Values estimated by a neural network (not simulated directly):

| crystal | space group | system | method | remark | result |
|---|---|---|---|---|---|
| GaTiPo3Cl | P-3m1 | (0001) facet | ML-BEEF-vdW, on RPBE's structures | - | BEEF-vdW nitrogen adsorption energy E_ads 1.59 eV |
| Bi(01-12)/monolayer HfSe2 junction | - | - | ML-r²SCAN+rVV10 | - | energy per unit area to separate the interface into unrelaxed slabs 0.34 J/m² |
| rhombohedral Bi3Se4(0001)/tetragonal Ca4As2O(001) interface | - | - | ML-r²SCAN+rVV10 with HSE06 band edges | this method failed a lab check | electron barrier height 1.45 eV |
| Y3O4Br | Cmcm | substitutional selenium impurity at the bromine site (SeBr) | ML-r²SCAN with HSE06 band edges | further charges may be stable | acceptor ionization energy (-1/0) 1.98 eV |